* Pt₃PdFe₈Zn₃Al (I4̄m2, no. 119): ML-r2SCAN meta-GGA reflectance dip wavelength 462 nm
* Sr2P2Te6 (P21/c): ML-r2SCAN+rVV10 and r2SCAN Fröhlich α (holes) 1.18